Values estimated by a neural network for possibly hypothetical materials (not first-principles results):

Calculations on a native Al interstitial in Al4Ga2O9 (space group P-4m2) (under the most favorable growth conditions for the defect) with ML-r2SCAN with HSE06 band edges (remark: further charges may be stable) yield a defect formation energy with EF halfway between the VBM and CBM of 2.73 eV. Calculations on a Ga atom occupying an O lattice site in ZrO2 (space group P42/nmc) (under the most favorable growth conditions for the defect) with ML-r2SCAN with HSE06 band edges (remark: further charges may be stable) yield a defect formation energy with EF halfway between the VBM and CBM of 2.43 eV. Calculations on a Br atom occupying a Se lattice site in Sb4(P2Se6)3 (space group P21/c) (under the most favorable growth conditions for the defect) with ML-r2SCAN+rVV10 with HSE06 band edges (remark: further charges may be stable) yield a defect formation energy with EF halfway between the VBM and CBM of 0.90 eV. Calculations on a Cd antisite on the Te site in ordered Mg0.5Cd0.5Te (space group P3m1) (under the most favorable growth conditions for the defect) with ML-r2SCAN+rVV10 with HSE06 band edges (remark: further charges may be stable) yield a defect formation energy with EF halfway between the VBM and CBM of 2.29 eV.